| Compound | Space group | Case | Theory | Unrelaxed formation energy [eV] |
|---|---|---|---|---|
| Zn9Ag2Sr3 | Immm | neutral Ag vacancy defect, Ag-rich | ML-r2SCAN | 1.02 |